| crystal | theory | remark | separation work [J m⁻²] |
|---|---|---|---|
| CuZn (110)/NaF (001) | ML-r2SCAN+rVV10 | this method failed a lab check | 0.32 |
| Pt3Sn (111)/Mo-terminated Mo3Si (001) | ML-r2SCAN+rVV10 | this method failed a lab check | 3.76 |